This document contains no calculations or measurements, only machine-learned estimates of what each named method would give. Some random noise has been added.

For substitutional P at the Ge(111) face beneath a layer of PtSi (remark: an idealized interface), we find the ML-estimated r2SCAN best-site segregation energy to be -0.7 eV.
For a system consisting of a cluster of one N and three Bi substituted next to a vacancy in Ge (Fd-3m) (remark: all defects neutral), the ML-estimated HSE06 overall binding energy is 6.5 eV.
With the ML-estimated HSE06 functional, the neutral binding energy (referenced to the two isolated neutral defects, positive if pairing is favoured) for Br substituting for O paired with a single Nb atom replacing Al at nearest-neighbour distance in α-Al2O3 works out to -0.77 eV.
Using ML-estimated HSE06, we find that the total binding energy for a vacant site bordered by one P and two C in substitutional positions in germanium (remark: all defects neutral) is about 1.7 eV.
The predicted interfacial work of separation (both surfaces relaxed, impurity retained by the one that binds it more strongly) for Pd(001) bonded to ZnO(10-10) (wurtzite structure) with 6.0 atoms of Ti per square nanometre in between (remark: this method failed a lab check: a work of adhesion's change between two substrates), using ML-estimated r2SCAN+rVV10, is 3.8 J/m².
